formula & space group & system & method & remark & transition level above valence band (0/-1) [eV] \\
\hline
Ag2CdGeTeSe3 & Cm & Al on Te's site & ML-HSE06 & further charges may be stable & 0.55 \\